Ag8Ti3Zr(PO4)8 (P-1) | ML-r2SCANh | predicted E_gap: 3.01 eV
SrHf (Pnma, No. 62), Hf–Sr antisite pair, charge: 0 | ML-DFT (r2SCAN) | E_f (close antisite pair): 1.83 eV
Cd₃HgSe₄ (P4̄3m, No. 215) | ML-DD-r2SCANH with spin-orbit coupling | predicted E_gap: 1.15 eV
berlinite-type GaPO₄ (011̄2)–RuAl (110) interface | ML-r2SCAN+rVV10 (remark: this method failed a lab check) | W_sep: 1.22 J m-2
RbLa(SO4)2 (P2/c) | ML-hybrid DFT (HSE06) | predicted E_gap: 7.43 eV
Mg₃ScV₃I₃Cl₁₂ (P2/c, No. 13), T/K = 300 | ML-r2SCAN+U+rVV10 | lattice contribution to thermal conductivity in the isotopically pure limit: 1.98 W/(m K)
GeBrCl (P2₁/m, No. 11) | ML-hybrid DFT (HSE06) | predicted E_gap: 3.37 eV
Fe₃Ga (Pm3̄n, No. 223), (100)-oriented surface | ML-RPBE | DFT-RPBE OH adsorption energy: -0.52 eV
Ru3Ir (I4/m), (110) surface | ML-DFT (r2SCAN) | workfunction: 4.55 eV
La₃Mg₂Sn₄ (P4/mmm, No. 123) | ML-DFT (r2SCAN) | predicted E_gap: 0.00 eV
NiSi₂ (111)–1L α-In₂Se₃ (tetrahedral In down) interface | ML-r2SCAN+rVV10 | unrelaxed work of adhesion: 0.29 J m-2
Pb2MnSi2O7Br (P4bm) | ML-hybrid DFT (HSE06) | shear modulus G: 40.3 GPa